Output of a DFT surrogate.

With ML-r²SCAN, we obtain for U3TiSn5 [P63/mcm] a transverse acoustic velocity of 2.1 km/s.

With ML-r²SCAN, we obtain for Au5NiSb3 [P63/mcm] a transverse acoustic velocity of 1.17 km/s.

Calculations on monoclinic CaThMn6Ge5 [C2/m] with ML-r²SCAN yield a transverse acoustic velocity of 2.9 km/s.

With ML-r²SCAN, we obtain for cubic Ca4Ta6S19 [I23] a transverse acoustic velocity of 1.6 km/s.

Calculations on monoclinic KGe2As3 [C2/c] with ML-r²SCAN yield a transverse acoustic velocity of 2.0 km/s.

Calculations on tetragonal LiEr3Be2Zn30In4 [P4/mmm] with ML-r²SCAN yield a transverse acoustic velocity of 2.3 km/s.

Calculations on orthorhombic VCo2SnB4 [Pmmm] with ML-r²SCAN yield a transverse acoustic velocity of 4.0 km/s.

With ML-r²SCAN, we obtain for hexagonal Y3ZrGa6Tc2Au12 [P-6m2] a transverse acoustic velocity of 1.8 km/s.